Estimates, from a fitted model

Table. ML-estimated band-gap energy [electron volts].
monoclinic B<sub>6</sub>O<sub>17</sub>Rb<sub>4</sub>Si<sub>3</sub> (space group No. 9), 7.21
LaGaO<sub>2.62</sub>S<sub>0.38</sub>, 3.54
LuBiS3, 1.23
CsTmCdSe<sub>3</sub>, 2.53
EuClBr, 3.37
Cs<sub>3</sub>Na(WO<sub>4</sub>)<sub>2</sub>, 5.30
TbTmV<sub>2</sub>O<sub>8</sub>, 3.54
YCd<sub>3</sub>As<sub>3</sub>, 0.57
AlCd<sub>2</sub>SbCl<sub>4</sub>, 2.82
Na<sub>5</sub>Sm<sub>4</sub>FeO<sub>10</sub>, 2.70
RbSbS3, 2.15
Nb<sub>0.9</sub>Os<sub>0.1</sub>AgS<sub>2</sub>O<sub>7</sub>, 2.47
AgSSe2Cl, 1.95
NaSb<sub>3</sub>PbSe<sub>6</sub>, 0.90
Sr<sub>3</sub>Nb<sub>2</sub>Se<sub>9</sub>, 1.32
Al<sub>0.04</sub>Ga<sub>0.96</sub>Sb, 0.77
Sr<sub>0.1</sub>Pb<sub>0.9</sub>Se, 0.43
InSiTe, 1.23
Ir<sub>0.6</sub>C<sub>2.4</sub>S<sub>8</sub>, 2.16
PbMo<sub>0.69</sub>W<sub>0.31</sub>O<sub>4</sub>, 3.44
Ba<sub>3</sub>B<sub>2</sub>S<sub>6</sub>, 3.31
Rb<sub>2</sub>GeHgTe<sub>4</sub>, 1.07
K<sub>3</sub>Ta<sub>2</sub>FS<sub>11</sub>, 2.23
ZrCr2S4, 0.78
RbEr<sub>7</sub>S<sub>11</sub>, 2.20
Rb<sub>0.04</sub>ScSe<sub>2</sub>Tl<sub>0.96</sub>, 0.97
PbSe<sub>0.6</sub>S<sub>0.4</sub>, 0.27
Bi<sub>0.88</sub>Na<sub>0.12</sub>FeO<sub>3</sub>, 2.10
Dy<sub>2</sub>SO<sub>6</sub>, 6.73
SrCuSi<sub>2</sub>O<sub>6</sub>, 3.14
Zn<sub>2</sub>AsBiO<sub>6</sub>, 3.04
Si<sub>0.94</sub>Ga<sub>0.06</sub>, 0.98